β-AlIn0.5Ga0.5O3–β-(Al0.25Ga0.75)2O3 heterointerface, strained to β-Ga2O3 (001) by an ML model of a dielectric-dependent hybrid with spin–orbit coupling (remark: this method failed a lab check) → electron barrier from the first layer into the second 0.24 eV
SnBi2Se (space group P21/m) by ML-hybrid DFT (HSE06) → estimated band gap 0.00 eV
PbCuO2 (lead copper oxide) (space group P-3m1), (0001) surface by ML-r2SCAN+U+rVV10 → ionization energy 4.40 eV
RbBr(110) with a ZnGeAs2(100) overlayer by ML-r2SCAN+rVV10 with HSE06 band edges → valence offset (film less substrate) 2.71 eV